Estimates, from a fitted model

For each compound: ML-estimated hardness [GPa]; ML-estimated formation enthalpy per atom [eV/atom]; ML-estimated Debye temperature [K]
Cu₃Ni(OH)₆Cl₂: 3.26 -1.0 363
P₀.₀₈As₀.₉₂ [R-3m]: 2.11 0.00 269
CeFe2Si2: 7.9 -0.60 398
Hf₀.₇₆Zr₀.₂₄Ge₂: 5.6 -0.60 358
Cr₅Ni₃: 5.3 -0.01 470
Rb3ScF6 [P21/c]: 1.29 -3.6 258
Mn₀.₂₆Mo₂.₇₄: 4.36 -0.01 442
DyTiRh: 4.09 -0.64 205
C₄H₆O₄Tc [C2/m]: 1.74 -0.53 271
Zr₀.₈Be₀.₂: 3.40 -0.07 304
Mn7CO12: 7.2 -2.0 478
TbYMnO₃: 8.8 -3.2 424
Ir0.993Pt0.009Os0.01Sb0.993S0.989: 13.0 -0.60 337
Na3Se2: 0.80 -1.1 250
PtAsRh: 2.88 -0.44 282
Lu₀.₀₆Tm₁.₉₄O₃: 8.7 -3.9 389